Estimated by a model fitted to DFT

{"formula": "wurtzite GaN", "sg": "P63mc", "case": "La_Ga-Be_i pair", "xc": "estimated HSE06", "binding energy when E_F lies at the conduction band's bottom [eV]": 0.44}
{"formula": "zircon, ZrSiO4", "case": "Al_Si-Te_O pair", "xc": "surrogate HSE06", "remark": "shallow levels aren't counted", "+1/0 thermodynamic level (from VBM) [eV]": 2.28}
{"formula": "h-BN", "case": "W at a site normally held by B adjacent to Si occupying one B site", "xc": "estimated HSE06", "remark": "shallow levels aren't counted", "thermodynamic charge transition level (+4/+3) from the valence band [eV]": 0.03}
{"formula": "alpha-quartz SiO2", "sg": "P3221", "case": "Fe_Si-Sn_Si complex", "xc": "surrogate HSE06", "reaction energy gain for Fe_Si(+1) + Sn_Si(0) → Fe_Si–Sn_Si(+1) [eV]": 0.17}
{"formula": "GaAs", "case": "S interstitial in the +2 charge state, zinc-blende", "xc": "ML-predicted HSE06", "kinetic barrier to long-range diffusion [eV]": 1.32}
{"formula": "cubic BAs", "sg": "F-43m", "case": "F-on-As substitution adjacent to As at a site normally held by B", "xc": "ML-estimated HSE06", "binding energy (positive if they attract) (As_B(+1) + F_As(+1) → As_B–F_As(+2)) [eV]": 2.01}
{"formula": "m-ZrO2", "case": "Mo on Zr's site next to interstitial H", "xc": "ML-estimated HSE06", "neutral binding energy [eV]": 1.18}
{"formula": "2H-AlN", "case": "Sn_Al-Ni_i pair", "xc": "ML-HSE06", "remark": "shallow levels aren't counted", "ε(+1/-1) − E_V [eV]": 4.29}
{"formula": "bixbyite In2O3", "case": "Be on In's site next to Zr on In's site", "xc": "surrogate HSE06", "remark": "shallow levels aren't counted", "+1/0 level, VBM-referenced [eV]": 0.82}
{"formula": "HfSiO4", "sg": "I41/amd", "case": "Ar in interstitial configuration [0], zircon-type", "xc": "ML-r2SCAN", "energy barrier for diffusion (excluding formation) [eV]": 0.15}
{"formula": "zinc-blende InP", "case": "extra, interstitial Ni atom beside a Sc atom occupying an In site", "xc": "ML-predicted HSE06", "binding energy (positive if they attract) (Sc_In(0) + Ni_i(+1) → Sc_In–Ni_i(+1)) [eV]": 0.15}
{"formula": "fluorite CeO2", "case": "As on the Ce site next to a P atom occupying an O site", "xc": "estimated HSE06", "charge-conserving binding energy for As_Ce(+1) + P_O(+1) → As_Ce–P_O(+2) [eV]": 1.9}
{"formula": "beta-Ga2O3", "sg": "C2/m", "case": "Sc-on-Ga substitution next to a single Ca atom replacing Ga", "xc": "surrogate HSE06", "equilibrium binding energy at the host's own trapped hole's level [eV]": 0.15}
{"formula": "HfO2", "sg": "Pca21", "case": "complex of a Nb_Hf substitution and Se replacing an O atom", "xc": "ML-predicted HSE06", "binding energy (positive if they attract) (Nb_Hf(-4) + Se_O(0) → Nb_Hf–Se_O(-4)) [eV]": 1.14}
{"formula": "C", "sg": "Fd-3m", "case": "Mg_C-N_i complex", "xc": "ML-HSE06", "binding energy (positive if they attract) (Mg_C(-2) + N_i(0) → Mg_C–N_i(-2)) [eV]": 1.37}
{"formula": "ZnO", "sg": "P63mc", "case": "B(i) [+1], wurtzite", "xc": "ML-estimated r2SCAN", "diffusion barrier [eV]": 1.13}
{"formula": "diamond cubic Si", "sg": "Fd-3m", "case": "Cu_i defect paired with the Bi_Si substitutional defect at nearest-neighbour distance", "xc": "surrogate HSE06", "remark": "shallow levels aren't counted", "transition level below conduction band (+1/0) [eV]": 0.33}
{"formula": "bulk 2H-WS2", "case": "Be on W's site next to interstitial F", "xc": "ML-HSE06", "binding energy (positive if they attract) (Be_W(-2) + F_i(-1) → Be_W–F_i(-3)) [eV]": -0.7}
{"formula": "4H-SiC", "sg": "P63mc", "case": "complex of interstitial fluorine and an extra, interstitial nitrogen atom", "xc": "ML-estimated HSE06", "complex binding energy for total charge -2 [eV]": 0.45}
{"formula": "hexagonal La2O3", "case": "Co at an interstitial site adjacent to the C interstitial", "xc": "estimated HSE06", "complex binding energy with E_F at mid-gap [eV]": -0.12}
{"formula": "2H-MoS2", "case": "complex of a germanium-on-molybdenum substitution and a vanadium interstitial", "xc": "ML-HSE", "binding energy (positive if they attract) (Ge_Mo(-1) + vanadium_i(+2) → Ge_Mo–vanadium_i(+1)) [eV]": 1.46}
{"formula": "bixbyite Y2O3", "case": "one Zn atom in place of a host Y atom as a nearest neighbour of Sn occupying one Y site", "xc": "surrogate HSE06", "reaction energy gain for Sn_Y(-1) + Zn_Y(-1) → Sn_Y–Zn_Y(-2) [eV]": 0.14}
{"formula": "rutile SnO2", "case": "Al on Sn's site next to interstitial C", "xc": "ML-estimated HSE06", "Fermi-level-dependent binding energy at the valence band's top [eV]": 2.08}
{"formula": "fluorite-type NiSi2", "case": "Sb on Ni moving with a neighbouring V_Ni", "xc": "surrogate r2SCAN", "energy barrier for diffusion (excluding formation) [eV]": 2.95}